Estimates, from a fitted model

For each compound: ML-estimated refraction index; ML-estimated highest phonon frequency [cm^-1]
Y<sub>3</sub>In<sub>2</sub>B<sub>3</sub>O<sub>12</sub> (Ia-3d, cubic): 1.8 1157
Mn<sub>2</sub>CF<sub>2</sub>O<sub>3</sub>: 1.6 1426
N<sub>2</sub>H<sub>8</sub>SnF<sub>6</sub>: 1.4 2556
RbBaF<sub>3</sub>: 1.4 288
Sn<sub>3.948</sub>Ge<sub>0.06</sub>P<sub>2.92</sub>: 3.8 257
Na<sub>3</sub>Sr<sub>5</sub>MnZn<sub>2</sub>N<sub>7</sub>: 2.4 701
Rb<sub>2</sub>SnF<sub>6</sub> (Fm-3m, cubic): 1.4 567
(NK<sub>4</sub>)<sub>2</sub>Cd<sub>2</sub>(SO<sub>4</sub>)<sub>3</sub>: 1.6 1241
TiNb<sub>2</sub>AgPO<sub>10</sub>: 2.2 1071
CS: 1.8 1486
NaAlH2SO6: 1.6 2560
ErTlMoWSe<sub>6</sub>: 3.6 306
KZr2ZnF11: 1.5 657
Ba<sub>5</sub>V<sub>3</sub>S<sub>12</sub>Cl: 2.4 531
NaGaGe<sub>3</sub>O<sub>8</sub>: 1.7 966
Ca3Ga2H12O12: 1.6 3384
K<sub>2</sub>NaYbCl<sub>6</sub>: 1.5 287
In<sub>0.1</sub>Al<sub>0.9</sub>N (P6<sub>3</sub>mc, hexagonal): 2.1 801
K<sub>3</sub>Rb<sub>2</sub>ScCd<sub>2</sub>F<sub>12</sub>: 1.4 520
RuF2O: 3.4 748
RbB<sub>2</sub>PO<sub>6</sub>: 1.6 1427
Rb<sub>4</sub>MnBi<sub>2</sub>Br<sub>12</sub>: 2.0 199
Rb3AgFeCl6: 1.7 272
Cs<sub>2</sub>Na<sub>3</sub>ZnAs<sub>3</sub>F<sub>22</sub>: 1.3 755